Output of a DFT surrogate for materials that may not exist (not calculations):

With ML-DFT (r2SCAN), we obtain for a-Zr–Si–Ca–O (21.4 at.% Zr, 8.4 at.% Si, 5.3 at.% Ca and 64.9 at.% O) (remark: a learned potential made the glass) a low-frequency dielectric constant of 16.0. With ML-DFT (r2SCAN), we obtain for a neutral Sc vacancy in YSc₇Ti₁₄Mn₈V₂ in #148 (Sc-rich) a ΔE_f of 1.98 eV. Calculations on a neutral Ru vacancy in Mg8RuAg2 in Immm (Ru-rich) with ML-DFT (r2SCAN) yield a ΔE_f of 1.40 eV. With ML-DFT (r2SCAN), we obtain for Zr on InGaP2(110) an interfacial energy per unit area (γ_int) of -2.35 J m-2. With ML-DFT (r2SCAN), we obtain for Ba₆Zn₂Au in #9 a formation energy per atom of -0.23 eV/atom. With ML-r²SCAN+rVV10, we obtain for Ru(0001)/YSi(111) (remark: this method failed a lab check) a work of separation W_sep of 3.61 J m-2. With ML-DFT (r2SCAN), we obtain for the beryllium orthovanadate (201) surface in #64 (from the bulk band edges) an ionization energy of 8.37 eV. With ML-DFT (r2SCAN), we obtain for Ta3ScTc3 in Cmmm an electrical resistivity at 300 K of 10.3 uOhm cm. With ML-r²SCAN+rVV10, we obtain for Fddd TiSi2(001) on Fm-3m Au(110), fit 4 (remark: this method failed a lab check) a work of separation W_sep of 2.77 J m-2. Calculations on ZrS₃(001) covered by Cu(100) with ML-r²SCAN+rVV10 (remark: this method failed a lab check) yield a work of separation W_sep of 1.42 J m-2. Calculations on ScMo(PO₄)₃ in #148 with ML-hybrid DFT (HSE06) yield a predicted band gap E_g of 2.95 eV. With ML-DFT (r2SCAN), we obtain for SrMgGa4 in P-6m2 a predicted band gap E_g of 0.00 eV. With ML-DFT (r2SCAN), we obtain for crystalline NbTaC₂/a-HfO₂ (remark: a learned potential made the glass; this method failed a lab check) an effective work function of 4.00 eV. With ML-DFT (r2SCAN), we obtain for ordered Hf₂.₅Zr₂.₅Mo₁.₅W₁.₅ in #160 a bulk modulus B of 148 GPa. With ML-r²SCAN+D3, we obtain for a-GeSiSbSeS (atomic ratio Ge:Si:Sb:Se:S = 9:7:6:9:69) (remark: a learned potential made the glass) a predicted E_g (without band tails) of 2.13 eV. With ML-DFT (r2SCAN), we obtain for Sc10Ge2Se3S3 in P-3m1 a formation energy per atom of -1.54 eV/atom. With ML-r²SCAN+rVV10, we obtain for Na₂ThS₄ in #61 a formation energy per atom of -1.58 eV/atom. Calculations on HfNi₂Zn in #155 with ML-DFT (r2SCAN) yield a predicted band gap E_g of 0.00 eV. With an ML model of a dielectric-dependent hybrid+SOC, we obtain for the interface of Sr₀.₅Pb₀.₅Hf₀.₇₅Sn₀.₂₅O₃ with LaScO₃ on a (001) PrScO₃ substrate (remark: this method failed a lab check) an E_c(LaScO₃) - E_c(Sr₀.₅Pb₀.₅Hf₀.₇₅Sn₀.₂₅O₃) of 1.29 eV. With ML-hybrid DFT (HSE06), we obtain for Cs₂AgAl₃F₁₂ in #166 a clamped-ion dielectric permittivity ε(∞) of 2.08. With an ML model of a dielectric-dependent hybrid+SOC, we obtain for β-Al0.5In0.25Ga1.25O3/β-Al1.25Ga0.75O3 on β-Al0.5Ga1.5O3(001) (remark: this method failed a lab check) an E_v(β-Al₀.₅In₀.₂₅Ga₁.₂₅O₃) - E_v(β-Al₁.₂₅Ga₀.₇₅O₃) of 0.30 eV. Calculations on Ag₆ScO₈Cl in #225 with ML-DFT (r2SCAN) yield a predicted band gap E_g of 0.00 eV. With ML-r²SCAN+rVV10, we obtain for Ca2In3Ga3Bi4 in Pnma a plasma frequency ω_p of 2.28 eV. With ML-r²SCAN+rVV10 with HSE06 band edges, we obtain for the Cu(100)–HfSe₂ monolayer interface (remark: this method failed a lab check) an electron injection barrier of 0.20 eV.